Estimates, from a fitted model

Columns: ML-estimated band gap [eV]; ML-estimated mean atomic volume [Å³]; ML-estimated heat conductivity [W/(m K)]; ML-estimated Debye temperature [K]; ML-estimated shear modulus [GPa]
Li5Ca12Sn2BiO20, 4.30, 12.73, 2.07, 500, 58
TiLi2SeO6, 3.62, 10.41, 2.82, 570, 59
RbTa0.6V0.4N2, 2.03, 18.22, 3.50, 290, 34
Cu6TaS5Cl, 2.04, 18.23, 0.95, 250, 24
NaZr0.9Nb0.1N2, 2.17, 12.70, 6.4, 540, 80
Cs6Mn0.3Pd0.7Te4, 1.42, 46.7, 0.55, 110, 6.7
Li2Ni(TeO4)2 (P-1), 3.49, 10.58, 3.66, 480, 61
HgIn3.94Ga0.06As4Se, 0.28, 27.9, 2.12, 210, 25
As0.95Bi0.05F3, 5.60, 16.17, 0.97, 190, 8
ordered TlSe0.5S1.5, 1.69, 26.4, 0.61, 150, 11
Ag6Mo10S33, 1.53, 20.2, 2.02, 220, 17
Sn0.05Ti0.95Se2 (P-3m1), 0.07, 21.9, 3.22, 230, 23
TaPm2La2LiO9, 4.36, 13.96, 1.28, 390, 62
Cu1.92O0.78S0.15N0.15, 1.99, 13.10, 1.66, 250, 23
ZnCd3(SBr2)2, 2.98, 27.0, 0.86, 170, 12
Cu1.27Ag0.73ZnSnS4, 1.53, 21.0, 1.68, 280, 25
Ti3V8Ge5Se25, 0.28, 20.8, 1.22, 250, 29
Rb2SnBr5.59I0.41, 2.38, 35.1, 0.487, 120, 6.4
HgBi2Se4, 0.60, 27.9, 0.62, 150, 16
NdKSiSe4, 2.68, 28.5, 0.94, 190, 14
Na1.97Tl0.03In2GeS6, 3.13, 25.3, 1.37, 210, 11
Sr2Li4Ge3SeS8, 3.05, 21.3, 1.19, 310, 24
EuBr3, 2.45, 30.1, 1.14, 150, 11
Zr0.96Cu0.04O2, 4.43, 11.35, 6.5, 570, 90